{"compound": "La2Si2O7", "space_group": "P-1", "system": "Zr on La's site", "method": "ML-HSE06 hybrid DFT", "remark": "further charges may be stable", "transition level above valence band (+1/0) [eV]": 4.99}